Calculated results with some random noise added

formula, symmetry, system, functional, remark, result
corundum (Al2O3), -, Ge–H complex (Ge_Al–H_i), approximate HSE06, -, transition level above valence band (-1/-2) 6.28 eV
zinc-blende CdTe, F-43m, Ga on Cd's site next to Ga on Cd's site, approximate HSE06, -, binding energy (positive if they attract) (between neutral defects) 0.53 eV
HfZrO4, "Pc, monoclinic", "Sc–Ti complex (ScHf–TiHf), chemically ordered alloy", approximate HSE06, -, binding energy (positive if they attract) (Fermi level at mid-gap) -0.09 eV
4H-SiC, "P6_3mc, hexagonal", Cl–vacancy complex (ClC–VSi), approximate HSE06, v_Si can rearrange into a lower defect, binding energy (positive if they attract) (Cl_C(+2) + v_Si(-1) → Cl_C–v_Si(+1)) 5.87 eV
HfO2, Pca21, Si on Hf's site next to interstitial O, approximate HSE06, -, transition level above valence band (+1/0) 1.01 eV
cubic In2O3, -, C–Mo complex (CO–MoIn), approximate HSE06, C_O–Mo_In(+6) has rearranged away from the named sites; C_O–Mo_In(+6) may not be converged; the host may rearrange around C_O–Mo_In(+6); a level of C_O–Mo_In may be missing, transition level above valence band (+6/+3) 1.11 eV
GaAs, -, Ga–vacancy complex (GaAs–VAs), approximate HSE06, Ga_As–v_As can rearrange into a lower defect; v_As can rearrange into a lower defect, binding energy (positive if they attract) (Ga_As(+1) + v_As(+1) → Ga_As–v_As(+2)) 0.28 eV
β-Ga2O3, "C2/m, monoclinic", Mg–Sn complex (MgGa–SnGa), approximate HSE06, -, transition level above valence band (+1/0) 0.54 eV